# Estimates from a network trained on simulations for materials that may not exist

Ti₃Mn₃Fe₁₈P₅ (Pnma) / ML-r²SCAN (remark: without LO-TO splitting) / highest phonon wavenumber at q = 0 (without LO–TO splitting): 453 cm-1